# Surrogate-model predictions (not simulated directly)

Q: What does ML-r²SCAN give for V₃SiC (Cmcm)?
A: The ZPE is 66.0 meV/atom.

Q: What does ML-r2SCAN+U give for Na₆Li₃Mn₂FeO₁₂ (Cm)?
A: The ZPE is 65.3 meV/atom.